Estimates, from a fitted model

ML-estimated heat conductivity [W/(m K)]:
KFe2Te3 (Cmcm) 2.06
PdSeO 8.4
Ni0.382Fe2.608O3.2S0.8 3.53
NaSb0.25Bi0.75Te2 0.54
Ba3Ti2S7 (P42/mnm) 0.51
Zn0.35Mg0.65O 6.9
RbGeS1.8As0.2 0.85
Sr2Ga3Si3HO13 2.09
Ba0.53Sr0.47SnO3 3.75
Zn3Si2Te6 2.13
VAlH2O5 3.80
RbTaSnO5 2.13
CsAlTe2 1.03
Li3TbSb2 2.30
Ti2SN2 8.6
B3Fe5O12 11.3